ML estimates.

With ML-r²SCAN, we obtain for the Pu₂CeNa₃S₆ (100) surface (C2/m, no. 12) (from the bulk band edges) a valence band maximum below the vacuum level of 3.32 eV.